Estimated by a model fitted to DFT

With estimated r2SCAN+rVV10, we obtain for a tetragonal Ti4O5(101)/tetragonal ZrS(001) junction a work of separation W_sep of 1.88 J/m^2.

With estimated r2SCAN+rVV10, we obtain for W(110) deposited on Pt-ended PtCoO2(0001) (remark: this method has passed no lab check, and failed one on pairs that react) a work of separation W_sep of 6.87 J/m^2.

With estimated r2SCAN+rVV10, we obtain for a cubic PaIr3(111)/rhombohedral MgB9N(0001) junction (remark: this method failed a lab check: work of separation) a work of separation W_sep of 5.26 J/m^2.

With estimated r2SCAN+rVV10, we obtain for an orthorhombic BeSiN2(010)/trigonal Li2ZrF6(10-10) junction a work of separation W_sep of 1.63 J/m^2.

With estimated r2SCAN+rVV10, we obtain for Pm-3m TiRu(110) on Pnma ScAlO3(001) (remark: this method failed a lab check: work of separation) a work of separation W_sep of 2.59 J/m^2.

Calculations on F-43m BAs(111)B on P-3m1 Mg3Sb2(0001) with estimated r2SCAN+rVV10 yield a work of separation W_sep of 1 J/m^2.

With estimated r2SCAN+rVV10, we obtain for Fd-3m SrPd2(111) on Pnma SrCaGe(001) (remark: this method failed a lab check: work of separation) a work of separation W_sep of 1.61 J/m^2.

With estimated r2SCAN+rVV10, we obtain for a cubic NiAl(110)/tetragonal Cu2S(100) junction (remark: this method failed a lab check: work of separation) a work of separation W_sep of 1.11 J/m^2.